Properties predicted by machine learning for known or invented materials:

| crystal | theory | work per unit area to rigidly separate the interface [J m⁻²] |
|---|---|---|
| Sn(100)/1L-α-In$_{2}$Se$_{3}$ (tetrahedral In down) junction | ML-r²SCAN+rVV10 | 0.3 |
| monolayer BiOCl on Mo(111) | ML-r²SCAN+rVV10 | 0.8 |
| Ga(010)/1L-WSe$_{2}$ junction | ML-r²SCAN+rVV10 | 0.4 |
| Ti$_{2}$CCl$_{2}$/1L-GaS junction | ML-r²SCAN+rVV10 | 0.2 |
| Sb(01$\bar{1}$2)/1L-MoSSe (Se side down) junction | ML-r²SCAN+rVV10 | 0.4 |
| Ti$_{2}$CCl$_{2}$/1L-α-In$_{2}$Se$_{3}$ (tetrahedral In down) junction | ML-r²SCAN+rVV10 | 0.2 |
| Ag(100)/1L-BiOI junction | ML-r²SCAN+rVV10 | 0.5 |
| monolayer BiOBr on ZrTe2 | ML-r²SCAN+rVV10 | 0.2 |
| Nb(110)/1L-MoSe$_{2}$ junction | ML-r²SCAN+rVV10 | 1.7 |
| monolayer SnSe2 on Sn(100) | ML-r²SCAN+rVV10 | 0.7 |
| Bi(01$\bar{1}$2)/1L-Bi$_{2}$Te$_{3}$ junction | ML-r²SCAN+rVV10 | 0.3 |
| VTe$_{2}$/1L-MoSi$_{2}$N$_{4}$ junction | ML-r²SCAN+rVV10 | 0.3 |
| monolayer MoS2 on TaS2 | ML-r²SCAN+rVV10 | 0.3 |
| Mo(100)/1L-arsenene junction | ML-r²SCAN+rVV10 | 4.9 |
| Re(0001)/1L-Sb$_{2}$Te$_{3}$ junction | ML-r²SCAN+rVV10 | 1.8 |
| IrTe$_{2}$/1L-PdSe$_{2}$ junction | ML-r²SCAN+rVV10 | 0.3 |
| Ni(111)/1L-PtTe$_{2}$ junction | ML-r²SCAN+rVV10 | 1.7 |
| Pd(100)/1L-GaSe junction | ML-r²SCAN+rVV10 | 1.2 |
| monolayer Sb2Te3 on IrO2(110) | ML-r²SCAN+rVV10 | 1.4 |
| Pt(111)/1L-MoSi$_{2}$N$_{4}$ junction | ML-r²SCAN+rVV10 | 0.5 |
| RuO$_{2}$(110)/1L-phosphorene junction | ML-r²SCAN+rVV10 | 2.1 |
| Ti$_{3}$C$_{2}$Cl$_{2}$/1L-MoSi$_{2}$N$_{4}$ junction | ML-r²SCAN+rVV10 | 0.3 |
| WSi$_{2}$(110)/1L-BiOBr junction | ML-r²SCAN+rVV10 | 0.5 |
| 1T-TaS$_{2}$/1L-PtS$_{2}$ junction | ML-r²SCAN+rVV10 | 0.3 |
| NiTe$_{2}$/1L-Bi$_{2}$Te$_{3}$ junction | ML-r²SCAN+rVV10 | 0.3 |
| ZrSiSe/1L-SnS$_{2}$ junction | ML-r²SCAN+rVV10 | 0.2 |
| Pb(111)/1L-ZrNCl junction | ML-r²SCAN+rVV10 | 0.3 |
| Au(110)/1L-α-In$_{2}$Se$_{3}$ (octahedral In down) junction | ML-r²SCAN+rVV10 | 0.9 |
| Tl(0001)/1L-WS$_{2}$ junction | ML-r²SCAN+rVV10 | 0.4 |
| ZrSiSe/1L-MoTe$_{2}$ junction | ML-r²SCAN+rVV10 | 0.3 |
| NiTe$_{2}$/1L-phosphorene junction | ML-r²SCAN+rVV10 | 0.3 |
| Hf(0001)/1L-ZrS$_{2}$ junction | ML-r²SCAN+rVV10 | 3.2 |